Machine-learning estimates, not calculations

a film of Cr3C (010) on Er2O2Se (0001) was studied in ML-r2SCAN+rVV10 (remark: this method failed a lab check: work of separation), where its work of interfacial separation equals 2.59 J m-2.